Predictions of a model fitted to DFT for known or invented materials:

crystal & symmetry & method & maximum thickness-mode electromechanical coupling coefficient k_t² [%] \\
\hline
Ba$_{3}$Al$_{3}$TaSi$_{2}$O$_{14}$ & P321 & ML-r²SCAN & 1.6 \\
ordered Mg$_{0.8}$Zn$_{0.2}$S & Cm & ML-r²SCAN & 2.8 \\
Cs$_{2}$ZrTl$_{2}$S$_{4}$ & P$\bar{4}$2$_{1}$c & ML-r²SCAN & 0.3 \\
Ba2MgSi2O7 & P-421m & ML-r²SCAN & 0.0 \\